The (010) surface plane of AgMgGaSe₃ [Cm] (from the bulk band edges) was studied in ML-r²SCAN+rVV10, where its VBM depth below vacuum equals 5.4 eV.
Within ML-HSE06 hybrid DFT, Mg_Cu in NaCuAl₂Se₄ [I4̄] (remark: further charges may be stable) is found to have a (1+/0) charge transition level above the VBM of 2.6 eV.